Surrogate-model predictions

When α-Th(100) grown on trigonal CaZn₂P₂(0001) is calculated with ML-predicted r²SCAN+rVV10 (remark: this method failed a lab check: work of separation), the work of separation (WoS) is 1.98 J/m2.
We ran ML-predicted r²SCAN+rVV10 on cubic LuPd(100) grown on orthorhombic Co₂Si(001) and found that its work of separation (WoS) is 3.65 J/m2.
We ran ML-predicted r²SCAN+rVV10 on hexagonal MoS₂(0001) grown on orthorhombic CoAsS(120) and found that its work of separation (WoS) is 0.34 J/m2.
We ran ML-predicted r²SCAN+rVV10 on tetragonal Pd₄Se(001) grown on tetragonal Ba₄Sb₂O(001) (remark: this method failed a lab check: work of separation) and found that its work of separation (WoS) is 2.12 J/m2.
We ran ML-predicted r²SCAN+rVV10 on cubic Laves phase YNi₂(110) grown on CsCl-type SmRh(110) and found that its work of separation (WoS) is 3.15 J/m2.
We ran ML-predicted r²SCAN+rVV10 on hexagonal AuSn(0001) grown on hexagonal Nb₄AlC₃(0001) and found that its work of separation (WoS) is 3.42 J/m2.
We ran ML-predicted r²SCAN+rVV10 on Pbcm PbO(100) on F-43m TaRuSb(110) and found that its work of separation (WoS) is 0.79 J/m2.
When hexagonal LiPd(0001) grown on cubic Nb₃Sn(111) is calculated with ML-predicted r²SCAN+rVV10, the work of separation (WoS) is 3.59 J/m2.
We ran ML-predicted r²SCAN+rVV10 on fcc Pd(100) grown on cubic MgAl₂O₄(110) (remark: this method failed a lab check: work of separation) and found that its work of separation (WoS) is 1.37 J/m2.
When orthorhombic ZrPtGe(001) grown on trigonal AgScSe₂(0001) is calculated with ML-predicted r²SCAN+rVV10 (remark: this method failed a lab check: work of separation), the work of separation (WoS) is 1.83 J/m2.
We ran ML-predicted r²SCAN+rVV10 on CsCl-type PrHg(110) grown on rhombohedral Bi(011̄2) and found that its work of separation (WoS) is 1.43 J/m2.
We ran ML-predicted r²SCAN+rVV10 on R-3m RbTbS2(10-14) on Cc Cu2SiS3(010) and found that its work of separation (WoS) is 0.58 J/m2.